Machine-learning estimates, not calculations

Calculations on Fm-3m Ca(110) on Ibam Ba2ZnAs2(110) with ML-r2SCAN+rVV10 (remark: this method failed a lab check: work of separation) yield a work of separation of 0.8 J/m². With ML-r2SCAN+rVV10, we obtain for a rock-salt TbAs (100)/orthorhombic Sb2Se3 (101) stack (remark: this method failed a lab check: work of separation) a work of separation of 0.5 J/m². Calculations on an orthorhombic BaBr2 (001)/wurtzite-derived Zn2PN3 (100) stack with ML-r2SCAN+rVV10 yield a work of separation of 0.5 J/m². Calculations on a hexagonal ZrB2 (10-11)/rock-salt InTe (111) stack with ML-r2SCAN+rVV10 yield a work of separation of 1.4 J/m². With ML-r2SCAN+rVV10, we obtain for Pnma NiGe(101) on P4/mmm PdHg(101) a work of separation of 2.2 J/m². With ML-r2SCAN+rVV10, we obtain for Fm-3m TbN(100) on Pnma BeAl2O4(101) a work of separation of 1.9 J/m². With ML-r2SCAN+rVV10, we obtain for a hexagonal Nd (0001)/rock-salt TbTe (100) stack a work of separation of 1.4 J/m². With ML-r2SCAN+rVV10, we obtain for Fd-3m LuRh2(110) on I-42d CuBSe2(101) (remark: this method failed a lab check: work of separation) a work of separation of 2.4 J/m².